Estimates for ideal, clean interfaces

- P21/m Bi2In4S9(001) on Pm-3m KZnF3(110): ML-predicted r²SCAN+rVV10 work of separation per unit area 0.84 J m-2
- P-3m1 Sc2C(0001) deposited on Fm-3m Na2O(111): ML-predicted r²SCAN+rVV10 (remark: this method failed a lab check: work of separation) work of separation per unit area 0.49 J m-2
- Pt(111)/MgB-terminated aluminium diboride-structured MgB2(10−14) interface: ML-predicted r²SCAN+rVV10 (remark: this method has passed no lab check, and failed one on pairs that react) interface separation energy 3.75 J m-2
- P4_2/mnm SnO2(101) deposited on I4_1/a BaMoO4(101): ML-predicted r²SCAN+rVV10 work of separation per unit area 0.95 J m-2
- P4/nmm BaHI(001) deposited on I-42d SiO2(100): ML-predicted r²SCAN+rVV10 work of separation per unit area 0.87 J m-2
- P6_3/mmc YSF(0001) deposited on Cmcm DyCl3(001): ML-predicted r²SCAN+rVV10 work of separation per unit area 0.35 J m-2
- Fm-3m Au(110) deposited on R-3m YOF(0001): ML-predicted r²SCAN+rVV10 (remark: this method failed a lab check: work of separation) work of separation per unit area 0.47 J m-2
- F-43m AlP(110) deposited on Immm Sr2PdO3(001): ML-predicted r²SCAN+rVV10 work of separation per unit area 0.99 J m-2